Machine-learning estimates, not calculations

{"formula": "Cmcm ScGe(001) on P6/mmm VB2(10-11)", "xc": "estimated r2SCAN+rVV10", "ideal work of separation [J/m2]": 2.44}
{"formula": "I4/mcm Ir₃Si(110)/Pbam Y₄C₅(100) interface", "xc": "estimated r2SCAN+rVV10", "ideal work of separation [J/m2]": 3.34}
{"formula": "Im-3m K(100)/I4/mcm Zr₂Si(101) interface", "xc": "estimated r2SCAN+rVV10", "ideal work of separation [J/m2]": 0.79}
{"formula": "Pm-3m FeRh(110)/Pnma Ni₂Ge(100) interface", "xc": "estimated r2SCAN+rVV10", "ideal work of separation [J/m2]": 3.44}
{"formula": "Pm-3m BaMoO₃(100)/Pnma SrZnO₂(001) interface", "xc": "estimated r2SCAN+rVV10", "remark": "this method failed a lab check: work of separation", "ideal work of separation [J/m2]": 1.79}
{"formula": "Fm-3m YB12(111) on P-31c Ti3O(0001)", "xc": "estimated r2SCAN+rVV10", "ideal work of separation [J/m2]": 8.75}
{"formula": "Fd-3m NdPt₂(111)/Fm-3m HfC(100) interface", "xc": "estimated r2SCAN+rVV10", "ideal work of separation [J/m2]": 2.52}
{"formula": "Fm-3m NiSi2(110) on Fm-3m Al(110)", "xc": "estimated r2SCAN+rVV10", "ideal work of separation [J/m2]": 2.12}
{"formula": "R-3c InF3(01-12) on Fm-3m ThO2(110)", "xc": "estimated r2SCAN+rVV10", "ideal work of separation [J/m2]": 0.85}
{"formula": "P6/mmm LaGa2(10-11) on Pm-3m TmIn3(111)", "xc": "estimated r2SCAN+rVV10", "ideal work of separation [J/m2]": 1.71}
{"formula": "Pt(001) bonded to TaN(110) (rock salt structure)", "xc": "estimated r2SCAN+rVV10", "remark": "this method has passed no lab check, and failed one on pairs that react", "ideal work of separation [J/m2]": 4.5}
{"formula": "Pmmn TaNi₃(100)/C2/m Nb₂Se(100) interface", "xc": "estimated r2SCAN+rVV10", "ideal work of separation [J/m2]": 2.94}
{"formula": "Pm-3m TmAu(100)/Cmcm SrSn(010) interface", "xc": "estimated r2SCAN+rVV10", "ideal work of separation [J/m2]": 1.51}
{"formula": "CuPd(110) on NaTaO3(001) (orthorhombic perovskite structure)", "xc": "estimated r2SCAN+rVV10", "remark": "this method failed a lab check: a work of adhesion's change between two substrates", "ideal work of separation [J/m2]": 1.09}
{"formula": "Fm-3m GdSb(100)/P6/mmm HfB₂(0001) interface", "xc": "estimated r2SCAN+rVV10", "ideal work of separation [J/m2]": 2.93}
{"formula": "Pnma SrRuO₃(100)/F-43m ThNiSn(110) interface", "xc": "estimated r2SCAN+rVV10", "remark": "this method failed a lab check: work of separation", "ideal work of separation [J/m2]": 2.83}
{"formula": "I-42d AgAlTe₂(103)/F-43m YNiSb(110) interface", "xc": "estimated r2SCAN+rVV10", "ideal work of separation [J/m2]": 1.29}
{"formula": "Y(0001) bonded to ZrSi₂(001) (C49 type)", "xc": "estimated r2SCAN+rVV10", "remark": "this method has passed no lab check, and failed one on pairs that react", "ideal work of separation [J/m2]": 2.78}
{"formula": "Pnma PdGe(011)/Pbcn Mo₂C(101) interface", "xc": "estimated r2SCAN+rVV10", "ideal work of separation [J/m2]": 3.7}
{"formula": "P4/mbm Nb3Si2(100) on Fm-3m Co2MnSi(111)", "xc": "estimated r2SCAN+rVV10", "ideal work of separation [J/m2]": 4.7}
{"formula": "P63mc Ru7B3(0001) on Pnma TiSi(001)", "xc": "estimated r2SCAN+rVV10", "ideal work of separation [J/m2]": 5.1}
{"formula": "C2/m NbTe2(20-1) on I4/mmm NbPd3(101)", "xc": "estimated r2SCAN+rVV10", "ideal work of separation [J/m2]": 2.26}
{"formula": "Pbam Ru₅Si₃(010)/P6/mmm YCu₅(10-10) interface", "xc": "estimated r2SCAN+rVV10", "ideal work of separation [J/m2]": 3.89}
{"formula": "F-43m SiC(110)/Fd-3m Lu₂Sn₂O₇(110) interface", "xc": "estimated r2SCAN+rVV10", "ideal work of separation [J/m2]": 1.7}